Machine-learning estimates, not calculations

estimated HSE06 predicts that a complex of aluminum on the silicon site and a Ba_Si substitution in sinoite (Si2N2O) has a binding energy (positive if they attract) (Al_Si(-1) + Ba_Si(-2) → Al_Si–Ba_Si(-3)) of -1.26 eV.
estimated HSE06 predicts that Na substituting for In directly beside Fe occupying one In site in bixbyite In2O3 has an energy lowering upon pairing, Fe_In(0) + Na_In(-1) → Fe_In–Na_In(-1) of 0.66 eV.
estimated HSE06 gives the F_i defect with one Al atom in place of a host Ga atom as its nearest neighbour in β-Ga2O3 (remark: shallow levels aren't counted) a location of ε(0/-1) above the valence band edge of 1.37 eV.
ML-estimated HSE06 predicts that N on C's site next to interstitial Li in C (Fd-3m) has a charge-conserving binding energy for N_C(0) + Li_i(+1) → N_C–Li_i(+1) of 1.38 eV.
ML-estimated HSE06 predicts that one O atom in place of a host F atom paired with a vacancy left by a missing F atom at nearest-neighbour distance in CaF2 (Fm-3m) has a charge-conserving binding energy for O_F(+1) + v_F(+1) → O_F–v_F(+2) of -0.31 eV.
surrogate HSE06 gives F hopping via vacancies in Sc2O3 (Ia-3) (bixbyite, on O's site, paired with a vacancy of O, charge +1) a kinetic barrier to long-range diffusion of 2.37 eV.
ML-predicted HSE06 predicts that lithium in place of one carbon atom paired with a Mo_C substitution in 4H-SiC (remark: shallow levels aren't counted) has a transition level above valence band (+2/+1) of 0.61 eV.
ML-HSE06 predicts that a P atom occupying an O site next to Sn in place of one Si atom in alpha-quartz SiO2 (remark: shallow levels aren't counted) has a +4/+3 level relative to the VBM of 0.57 eV.
ML-HSE06 gives substitutional Sn on the Zn site in the first coordination shell of the Li_i defect in wurtzite ZnO (remark: shallow levels aren't counted) a location of ε(+3/+1) above the valence band edge of 1.92 eV.
ML-estimated HSE06 predicts that substitutional In on the Ge site in the first coordination shell of Si substituting for Ge in diamond-cubic Ge (Fd-3m) has a binding energy at E_F = mid-gap of 0 eV.
estimated HSE06 predicts that the Lu_Si-Mg_Si complex in β-Si3N4 (remark: shallow levels aren't counted) has a transition level below conduction band (0/-1) of 4.71 eV.
ML-HSE06 predicts that Na on Zr's site next to Re on Hf's site in HfZrO4 (Pc) (an ordered alloy) has an energy lowering upon pairing, Na_Zr(-3) + Re_Hf(0) → Na_Zr–Re_Hf(-3) of 0.21 eV.
estimated HSE06 gives the nearest-neighbour pair of a single Mn interstitial and the Hf monovacancy in monoclinic HfO2 (remark: shallow levels aren't counted) a transition level below conduction band (-2/-3) of 1.69 eV.
ML-estimated HSE06 predicts that the 1NN complex of interstitial Cr with substitutional F on the O site in rhombohedral perovskite LaAlO3 has a binding energy (positive if they attract) (between neutral defects) of 0.71 eV.
surrogate HSE06 gives Ta substituting for Ga paired with an Y atom occupying a Ga site in wurtzite GaN (P63mc) a binding energy (positive if they attract) (Ta_Ga(+1) + Y_Ga(0) → Ta_Ga–Y_Ga(+1)) of 0.24 eV.
ML-estimated HSE06 gives a Cu_i interstitial next to interstitial O in alpha-Al2O3 (remark: shallow levels aren't counted) a E(0/-1) − E_VBM of 4 eV.
ML-HSE06 gives the Ag_Si-O_i complex in diamond cubic Si (Fd-3m) a charge-neutral pair binding energy of 0.5 eV.
surrogate HSE06 predicts that the Ta-on-W substitution and substitutional Y on the W site on neighbouring sites in tungstenite (WS2) (P63/mmc) has a binding energy (positive if they attract) (Ta_W(-1) + Y_W(-2) → Ta_W–Y_W(-3)) of -1.01 eV.
estimated HSE06 gives As at a Si site paired with Fe in place of one Ge atom in SiGe, ordered as zinc blende (the real alloy is random) a fixed-charge binding energy for As_Si(+1) + Fe_Ge(0) → As_Si–Fe_Ge(+1) of 0.4 eV.
estimated r2SCAN gives La_i^+3 in AlAs (F-43m) (zinc-blende) a migration barrier of 1.47 eV.
estimated HSE06 predicts that La on the Ga sublattice next to the Li_Ga substitutional defect in CuAu-type InGaAs2 (an ordered alloy) has a binding energy (positive if they attract) (La_Ga(0) + Li_Ga(-2) → La_Ga–Li_Ga(-2)) of 0.08 eV.
ML-estimated HSE06 predicts that a complex of the Ga-on-Si substitution and the Ga_Si substitutional defect at nearest-neighbour separation in hafnon (HfSiO4) has a fixed-charge binding energy (q = +1) of 0.66 eV.
ML-predicted HSE06 gives C occupying one As site adjacent to the Mn interstitial in zinc-blende GaAs (remark: shallow levels aren't counted) a (+1/0) level measured from the valence band maximum of 0.67 eV.
ML-predicted HSE06 gives a nearest-neighbor pair of Li substituting for Al and Cl on the N site in wurtzite AlN (remark: shallow levels aren't counted) a location of ε(+2/+1) above the valence band edge of 0.28 eV.
ML-predicted HSE06 gives the Re_W-Cu_i complex in 2H-WSe2 a binding energy at E_F = the valence band's top of -0.39 eV.
ML-estimated HSE06 gives a complex of N in place of one Se atom and a K atom at an interstitial site in zinc-blende ZnSe (F-43m) a complex binding energy, N_Se(-1) + K_i(+1) → N_Se–K_i(0) of 0.62 eV.
ML-HSE06 predicts that Ta substituting for Ga paired with the Al_Zn substitutional defect at nearest-neighbour distance in crystalline InGaZnO4, with Ga and Zn ordered in rows has an association energy for Al_Zn(+1) + Ta_Ga(+2) → Al_Zn–Ta_Ga(+3) of -0.54 eV.
ML-HSE06 predicts that a single Ni atom replacing Ga and substitutional Lu on the Ga site side by side in zinc-blende GaP has a charge-neutral pair binding energy of 0.07 eV.
surrogate HSE06 gives mobile interstitial W with charge +2 in GeO2 (P42/mnm) (rutile) a diffusion barrier of 2.14 eV.
surrogate HSE06 predicts that a single O vacancy and the F interstitial side by side in monoclinic ZrO2 (P21/c) has a fixed-charge binding energy for v_O(+2) + F_i(0) → v_O–F_i(+2) of 0.87 eV.
surrogate HSE06 gives the nearest-neighbour configuration of I substituting for Te and Na at a site normally held by Cd in sphalerite-type CdTe a binding energy, neutral complex from neutral partners of 2.13 eV.
ML-predicted HSE06 predicts that Mg on Mo's site next to Ta on Mo's site in bulk 2H-MoS2 has a binding energy for Mg_Mo(-3) + Ta_Mo(-1) → Mg_Mo–Ta_Mo(-4) of -1.3 eV.